Surrogate-model predictions

| Formula | Space group | Case | Theory | Result |
|---|---|---|---|---|
| rock-salt MgO | - | V_Mg defect adjacent to the Mg vacancy | ML-predicted HSE06 | fixed-charge binding energy (q = +1) 1.45 eV |
| monoclinic HfO2 | - | 1NN complex of the Nb_Hf substitutional defect with the Nb_Hf substitutional defect | ML-predicted HSE06 | binding energy of the pair in charge state +2 -0.13 eV |
| α-Al2O3 | R-3c | Li interstitial directly beside La at a site normally held by Al | ML-estimated HSE06 | reaction energy gain for La_Al(0) + Li_i(-1) → La_Al–Li_i(-1) 0.82 eV |
| silicon | - | Pd on Si's site next to interstitial Ni | ML-HSE06 | equilibrium binding energy at mid-gap 0.5 eV |
| 4H-SiC | - | first-neighbour pair formed by a single F atom replacing Si and a single F interstitial | estimated HSE06 | fixed-charge binding energy for F_Si(+1) + F_i(+1) → F_Si–F_i(+2) 3.82 eV |
| 2H-AlN | - | nearest-neighbour configuration of the Hf-on-Al substitution and the Ba-on-Al substitution | ML-predicted HSE06 | charge-conserving binding energy for Ba_Al(-1) + Hf_Al(0) → Ba_Al–Hf_Al(-1) 0.36 eV |
| β-Ga2O3 | - | Zn_Ga-O_i pair | ML-HSE06 | binding energy for all-neutral constituents 1.29 eV |
| HfSiO4 | I41/amd | single Cu interstitial as a nearest neighbour of the Si monovacancy | surrogate HSE06 | binding energy (positive if they attract) (v_Si(-2) + Cu_i(+1) → v_Si–Cu_i(-1)) 5.01 eV |
| diamond | - | N_C-Ru_C complex | ML-predicted HSE06 | pair binding energy at total charge 0 3.03 eV |
| alpha-quartz GeO2 | P3121 | Mo_Ge-S_O pair | ML-estimated HSE06 | binding energy associated with Mo_Ge(+1) + S_O(0) → Mo_Ge–S_O(+1) 0.45 eV |
| 2H-MoS2 | P63/mmc | substitutional W on the Mo site adjacent to Be substituting for Mo | ML-HSE06 | reaction energy gain for Be_Mo(-2) + W_Mo(0) → Be_Mo–W_Mo(-2) -0.1 eV |
| diamond-cubic Ge | Fd-3m | complex of Se on the Ge site and interstitial Li | estimated HSE06 | binding energy of the neutral pair 0.16 eV |
| wurtzite ZnO | - | single Be atom replacing Zn paired with a vacancy left by a missing O atom at nearest-neighbour distance | surrogate HSE06 | Fermi-level-dependent binding energy at the valence band's top 0.52 eV |
| cubic CaF2 | - | Te on F's site next to interstitial Co | estimated HSE06 | pair binding energy at total charge +8 -3.05 eV |
| HfZrO4 | Pc | Li atom at an interstitial site beside Sc on the Hf site, an ordered alloy | ML-HSE06 | binding energy (positive if they attract) (Sc_Hf(-1) + Li_i(+1) → Sc_Hf–Li_i(0)) 0.43 eV |
| cuprite Cu2O | - | Cl_O-Si_Cu pair | ML-estimated HSE06 | charge-conserving binding energy for Cl_O(0) + Si_Cu(+1) → Cl_O–Si_Cu(+1) 0.08 eV |
| m-ZrO2 | - | In-on-Zr substitution as a nearest neighbour of the Si-on-O substitution | surrogate HSE06 | complex binding energy, In_Zr(-1) + Si_O(-2) → In_Zr–Si_O(-3) 0.17 eV |
| α-quartz SiO2 | - | Lu_Si-K_i complex | ML-estimated HSE06 | binding energy of the neutral pair 7.01 eV |
| cubic Sc2O3 | Ia-3 | nearest-neighbor pair of a Sc vacancy and Al in place of one Sc atom | ML-estimated HSE06 | binding energy for Al_Sc(0) + v_Sc(-3) → Al_Sc–v_Sc(-3) 0.38 eV |
| SiGe, ordered as zinc blende (the real alloy is random) | - | nearest-neighbor pair of P substituting for Ge and a Cd_Ge substitution | ML-HSE06 | energy lowering upon pairing, Cd_Ge(-2) + P_Ge(+1) → Cd_Ge–P_Ge(-1) 0.76 eV |
| wurtzite GaN | - | F on the N sublattice with the Ga_i defect as its nearest neighbour | ML-estimated HSE06 | charge-conserving binding energy for F_N(+2) + Ga_i(+1) → F_N–Ga_i(+3) 0.29 eV |
| β-Si3N4 | P63/m | Zr_Si-H_i complex | ML-estimated HSE06 | binding energy of the complex formed via Zr_Si(-1) + H_i(-1) → Zr_Si–H_i(-2) 0.25 eV |
| hexagonal La2O3 | P-3m1 | Al_La-K_La pair | ML-estimated HSE06 | Fermi-level-dependent binding energy at mid-gap 0.35 eV |
| InGaZnO4 | P2/m | Be_Ga-Li_Zn pair, an ordered alloy | ML-HSE06 | pair binding energy for a Fermi level at mid-gap -0.38 eV |